Machine-learning estimates, not calculations

ML-estimated HSE06 predicts that the N_i-O_i complex in alpha-Ge (remark: shallow levels aren't counted) has a 0/-1 level below the conduction band minimum of 0.13 eV.